## monoclinic Ca3CuGa3 in C2/m
ML-DFT-r2SCAN results
rms Fermi velocity ⟨v_F²⟩^(1/2): 3.91 ×10⁵ m/s